Ni2MgP in Cmcm by ML-r²SCAN → bulk modulus B 143 GPa
Mo2SnO7 in Pnma by ML-r²SCAN → bulk modulus B 48.2 GPa
Sc3Cu3Sb4 in I-43d by ML-r²SCAN → bulk modulus B 89 GPa
Ru2TaTi in F-43m by ML-r²SCAN → bulk modulus B 249 GPa
Co2Ba2OS2F2 in I4/mmm by ML-r²SCAN → bulk modulus B 76 GPa
RhCO3 in R-3c by ML-r²SCAN → bulk modulus B 181 GPa
MgThCuAu in F-43m by ML-r²SCAN → bulk modulus B 93 GPa
Ac5Sb3 in P2/m by ML-r²SCAN → bulk modulus B 42.7 GPa